Values estimated by a neural network for known or invented materials:

When Sr2Si (space group Pnma) is calculated with ML-HSEsol (remark: without LO-TO splitting), the highest-frequency Γ mode without LO–TO splitting is 235 cm^-1.

We ran ML-hybrid DFT (HSE06) on N on Se's site in YAlSe3 (space group Cmc21) (remark: further charges may be stable) and found that its (0/+) level relative to the valence band maximum is 0.19 eV.

When rhombohedral C$_{4}$Cs$_{3}$F$_{4}$NaO$_{12}$Pb$_{5}$Po (space group R3m, #160) is calculated with ML-PBE0, the predicted energy band gap is 3.23 eV.

When ScI2Cl (space group P63/mmc) is calculated with ML-HSE06+D3, the ΔE$_{f}$ is -1.72 eV atom⁻¹.

When orthorhombic BCZr$_{2}$ (space group Cmcm, #63) is calculated with ML-r²SCAN+rVV10, the bulk modulus K is 201 GPa.

When YTe on β-Ga2O3(010) is calculated with ML-r²SCAN with HSE06 band edges (remark: this method failed a lab check), the n-type barrier height is 0.11 eV.

We ran ML-r²SCAN with HSE06 band edges on SiGe (001) covered by TaPd$_{3}$ (remark: this method failed a lab check) and found that its n-type barrier height is 0.70 eV.

We ran ML-r²SCAN+rVV10 with HSE06 band edges on a BaAgSb (10$\bar{1}$0)/cubic HfO$_{2}$ (111) heterostructure and found that its valence band step from HfO$_{2}$ to BaAgSb is 4.63 eV.

When the (001) surface of TlNiO3 (space group Pnma) is calculated with ML-DFT (PBEsol), the surface energy per unit area is 1.13 J/m2.

We ran ML-DFT (r2SCAN) on hexagonal Ni$_{3}$Pt$_{3}$Si$_{2}$Y$_{4}$ (space group P$\bar{6}$m2, #187) and found that its bulk modulus K is 126 GPa.

When a-Ge$_{50}$Se$_{37}$S$_{13}$ is calculated with ML-r²SCAN+rVV10 (remark: a learned potential made the glass), the tensile modulus is 31.6 GPa.

When monolayer GeSe on Cu(111) is calculated with ML-r²SCAN+rVV10, the unrelaxed interfacial cleavage energy is 1.21 J/m2.

When a-Ga$_{4}$Ge$_{22}$Si$_{8}$Te$_{16}$Se$_{50}$ is calculated with an ML model of a learned potential, the mass density (ρ) is 4.25 g cm⁻³.

When a solid solution of platinum in cobalt at a temperature of 600 K is calculated with ML-DFT (r2SCAN), the free energy of grain boundary segregation is -0.31 eV.

When monoclinic Ba$_{3}$Ge$_{2}$O$_{40}$Pb$_{3}$Y$_{20}$(2 0 $\bar{1}$) (space group C2/c, #15) is calculated with ML-DFT (r2SCAN), the surface energy per unit area is 0.92 J/m2.

When ScV6Mo2 (space group C2/m) is calculated with ML-DFT (r2SCAN), the plasma frequency is 3.17 eV.

We ran ML-r²SCAN+rVV10 on bilayer Li$_{3}$TeO$_{3}$(OH) (remark: this method failed a lab check) and found that its work of adhesion (W$_{ad}$) is 0.290 J/m2.

We ran ML-DFT (r2SCAN) on orthorhombic Cu$_{2}$Ga$_{9}$La$_{3}$(1 3 0) (space group Immm, #71) and found that its vacuum work function is 3.66 eV.

We ran ML-r²SCAN+rVV10 with HSE06 band edges on the Sn (101)/single-layer MoSSe (S side down) contact (remark: this method failed a lab check) and found that its n-type barrier height is 0.38 eV.

We ran ML-r²SCAN+rVV10 on amorphous Si0.54Sn0.19La0.14B0.13O0.89N0.65 (remark: a learned potential made the glass) and found that its E$_{form}$ is -2.02 eV atom⁻¹.

When a-Hf$_{0.67}$La$_{0.33}$O$_{0.898}$N$_{0.624}$ is calculated with ML-r²SCAN+rVV10 (remark: a learned potential made the glass), the tensile modulus is 119 GPa.

We ran ML-hybrid DFT (HSE06) on tetragonal AlIn$_{2}$Sb$_{3}$(1 0 3) (space group I$\bar{4}$m2, #119) (from the bulk band edges) and found that its ionization potential (IP) is 4.87 eV.

When the (201) surface of Eu4Nb4ReMo7 (space group P4/mmm) is calculated with ML-RPBE, the E$_{ad}$ of H using RPBE is -0.77 eV.

When a-Sn$_{38}$Sc$_{33}$Te$_{29}$ is calculated with ML-r²SCAN with HSE06's shift (remark: a learned potential made the glass; this method failed a lab check), the predicted optical gap E$_{opt}$ from Tauc extrapolation is 1.27 eV.